Machine-learning estimates, not calculations

1. thorium (100)/tetragonal molybdenum dioxide (001): ML-r²SCAN+rVV10 work of separation 3.58 J/m²
2. YPd3 (100)/Ho2O2Se (01-11): ML-r²SCAN+rVV10 (remark: this method failed a lab check: work of separation) work of separation 1.71 J/m²
3. film of CuZn (110) on gallium oxide (010) (β-gallia structure): ML-r²SCAN+rVV10 (remark: this method failed a lab check: a work of adhesion's change between two substrates) work of separation 1.72 J/m²
4. Im-3m Li(110) on P4/mbm Hf3Si2(110): ML-r²SCAN+rVV10 work of separation 2.16 J/m²
5. film of Pt3Sn (111) on hafnium oxide (210) (polar orthorhombic hafnia structure): ML-r²SCAN+rVV10 (remark: this method failed a lab check: a work of adhesion's change between two substrates) work of separation 1.25 J/m²
6. germanium (110)/MgAl2C2 (0001): ML-r²SCAN+rVV10 work of separation 1.24 J/m²
7. HoRh (100)/YCo5 (10-10): ML-r²SCAN+rVV10 work of separation 4.16 J/m²
8. P6/mmm BaAg5(11-21) on I4/mcm Ta5Ge3(101): ML-r²SCAN+rVV10 work of separation 2.62 J/m²
9. Pm-3m HoRh(100) on Fm-3m Pd(111): ML-r²SCAN+rVV10 work of separation 4.33 J/m²
10. Cu3Sn (001)/palladium monogermanide (111): ML-r²SCAN+rVV10 work of separation 2.09 J/m²
11. Zr9S2 (101)/NbPd3 (101): ML-r²SCAN+rVV10 work of separation 4.11 J/m²
12. dysprosium (10-10)/strontium titanate (100): ML-r²SCAN+rVV10 (remark: this method failed a lab check: work of separation) work of separation 2.81 J/m²
13. LaGa2 (10-12)/vanadium aluminum carbide (0001): ML-r²SCAN+rVV10 work of separation 3.28 J/m²
14. silver oxide (110)/Ba2ZnSb2 (010): ML-r²SCAN+rVV10 work of separation 1.67 J/m²
15. zinc aluminate (110)/CuBSe2 (101): ML-r²SCAN+rVV10 work of separation 1.17 J/m²
16. titanium(III) oxide (11-20)/strontium (10-10): ML-r²SCAN+rVV10 work of separation 1.37 J/m²
17. Im-3 IrAs3(100) on F-43m InAs(100): ML-r²SCAN+rVV10 work of separation 1.72 J/m²
18. P21/c MoO2(100) on C2/m TiO(001): ML-r²SCAN+rVV10 work of separation 2.65 J/m²
19. SnF3 (100)/RbO (001): ML-r²SCAN+rVV10 work of separation 0.27 J/m²
20. Bi(0001) on N-ended MoN(11−20) (δ-MoN structure): ML-r²SCAN+rVV10 (remark: this method has passed no lab check, and failed one on pairs that react) work of separation 0.52 J/m²
21. CoGa (110)/titanium dioxide (101) (I41/amd): ML-r²SCAN+rVV10 (remark: this method failed a lab check: work of separation) work of separation 0.66 J/m²
22. actinium dihydride (110)/BaMoO3 (100): ML-r²SCAN+rVV10 work of separation 2.54 J/m²
23. TiRe (110)/Ca4P2O (001): ML-r²SCAN+rVV10 (remark: this method failed a lab check: work of separation) work of separation 1.83 J/m²
24. P63/mmc Ru(10-10) on P4/mmm TaRu(110): ML-r²SCAN+rVV10 work of separation 5.81 J/m²
25. niobium diarsenide (10-1)/La2BiO2 (103): ML-r²SCAN+rVV10 work of separation 1 J/m²
26. Ti6Ge5 (110)/ScPt (110): ML-r²SCAN+rVV10 work of separation 2.59 J/m²
27. YGe (001)/gold(I) iodide (001): ML-r²SCAN+rVV10 (remark: this method failed a lab check: work of separation) work of separation 0.71 J/m²
28. film of yttrium (0001) on magnesium titanate (0001) (ilmenite structure): ML-r²SCAN+rVV10 (remark: this method failed a lab check: a work of adhesion's change between two substrates) work of separation 2.31 J/m²
29. P63/mmc Ti2AlN(0001) on F-43m ThNiSn(110): ML-r²SCAN+rVV10 (remark: this method failed a lab check: work of separation) work of separation 3.14 J/m²
30. Pnma ZrPtGe(100) on Fd-3m LaPt2(111): ML-r²SCAN+rVV10 work of separation 3.05 J/m²
31. Pm-3m ScPt(111) on P63/mmc Ho(0001): ML-r²SCAN+rVV10 work of separation 3.31 J/m²
32. zirconium carbide (100)/Zr5Te4 (110): ML-r²SCAN+rVV10 work of separation 1.18 J/m²